The numbers that follow are not calculations or measurements: all are machine-learned estimates of what the specified method would give. Some random noise has been added.

The segregation energy that ML-estimated r2SCAN assigns to an interstitial N atom in the interfacial region of CaGe/SiGe(001) (remark: an idealized interface) is about -2.3 eV.
With exchange and correlation described by ML-estimated r2SCAN, the energy of segregation (dopant at the optimal interface site minus dopant in the semiconductor) for the Na interstitial placed at the V3Pt-on-Ge(111) interface (remark: an idealized interface) is -0.7 eV.
For one Ga atom in place of a host Si atom where Ni3Ge meets Si(110) (remark: an idealized interface), we find the ML-estimated r2SCAN best-site segregation energy (interface minus semiconductor interior) to be -0.88 eV.
The segregation energy for the TaN/Si(111) interface with H at an interstitial site (remark: an idealized interface), according to ML-estimated r2SCAN, is about -1.5 eV.
In this work, the interface segregation energy (referenced to the dopant inside the semiconductor, negative if the best interface site attracts it) for Sn substituting for Si at the interface between amorphous Sc0.6La0.4O1.5 and Si(001) (remark: an idealized interface; a learned potential made the glass) at the ML-estimated r2SCAN level is -0.34 eV.
We consider Al substituting for Si in the interfacial region of LaGe/Si(111) (remark: an idealized interface), for which the ML-estimated r2SCAN dopant segregation energy is -0.5 eV.
For Se on the Si sublattice located at the Si(110)/Ca boundary (remark: an idealized interface), we find the ML-estimated r2SCAN segregation energy (final minus initial energy as the dopant leaves the semiconductor interior for the best interface site) to be about -2.4 eV.
Estimated segregation energy (negative when the best interface site is more stable than a site inside the semiconductor) for an interface between Nb3Ge and Si(111) containing an interstitial Li atom (remark: an idealized interface) (ML-estimated r2SCAN): -0.57 eV.
We consider Sn at a site normally held by Si in the interfacial region of Li/Si(111) (remark: an idealized interface), for which the ML-estimated r2SCAN interfacial segregation energy (energy at the preferred interface site, taking the semiconductor interior as zero) is about -0.9 eV.
Q: What is the ML-estimated r2SCAN interfacial segregation energy for the Zn-on-Si substitution located at the Si(110)/Na boundary (remark: an idealized interface)? A: -1.6 eV.
